Q: What does ML-r²SCAN+rVV10 give for the (101̄7) surface of rhombohedral Pb₄Sb₂Te₂S₅ (R3̄m, rhombohedral)?
A: The E_surf is 0.38 J m⁻².